ML-HSE06+SOC gives the interface of SiGe (Ge content 43.75%) with GaAsP (P content 75%), coherently strained to (001)-oriented GaAs (remark: this method failed a lab check) an E$_{v}$(Si$_{0.5625}$Ge$_{0.4375}$) - E$_{v}$(GaAs$_{0.25}$P$_{0.75}$) of 0.35 eV.